Estimates for ideal, clean interfaces

Formula; Theory; Remark; Work of separation [J m-2]
monoclinic titanium monoxide (201)/hexagonal Ti2GaN (0001) interface; ML-predicted r2SCAN+rVV10; -; 3.09
tetragonal BaNb4O6 (100)/tetragonal copper cadmium germanium selenide (001) interface; ML-predicted r2SCAN+rVV10; this method failed a lab check: work of separation; 1.79
Ba(110) on TaSi2(11−21) (C40 structure); ML-predicted r2SCAN+rVV10; this method has passed no lab check, and failed one on pairs that react; 1.85
tetragonal NbIr (100)/hexagonal zirconium monotelluride (11-20) interface; ML-predicted r2SCAN+rVV10; -; 3.22
P63/mmc NbSe2(0001) on I4/mmm In(101); ML-predicted r2SCAN+rVV10; -; 0.93
ceria (111) covered by beryllium (0001); ML-predicted r2SCAN+rVV10; this method failed a lab check: a work of adhesion's change between two substrates; 1.79
cubic cuprous oxide (111)/6H silicon carbide (0001)A interface; ML-predicted r2SCAN+rVV10; -; 2.82
Pm-3m HoMg(110) on Pnma Ir2Si(010); ML-predicted r2SCAN+rVV10; -; 3.92